Estimates, from a fitted model

# ML-estimated elastic constant C12 [GPa]
BaCsF3: 23.2
disodium hexachloropalladate: 13.9
KNaO4Se: 22.0
AlCa2: 22.1
Lu0.92Zr0.08: 33.0
rubidium hexabromoplatinate(IV): 10.4
Bi3F24K8Mn2Rb3: 25.3
Mn0.27Fe0.73: 106
Yb0.15Zr0.85: 53
Ta0.8W0.2: 168
Cd2F14GeZr2: 22.4
F14Zn3Zr2: 29.6
Fe0.44Ni0.56: 131
Gd2Ni6.5Co0.5: 98
Ni0.74Fe0.18Mg0.08Al1.2Ga0.8O4 (Fd-3m): 169
Ir3P: 221
W0.03Ne0.97: 1.45
Ge8Te3: 27.2
F6K2Mo (P-3m1): 20.4
molybdenum monocarbide: 225
Cu3F16V2: 13.9
Bi7Mn3: 25.7
KZnCl2.85I0.15 (Pm-3m): 15.2
Co0.703Zn0.037Fe0.18Mg0.08Al1.99O4: 173
CuO4Rb6: 21.3
Ag0.9977Au0.0023 (Fm-3m): 93
C0.8N0.2: 45.3
P3V5: 117
Pt0.42Rh0.58: 206
niobium dicarbide (P6422): 137
Nb0.2Pd0.8: 173
LuNa3O8V2: 40.9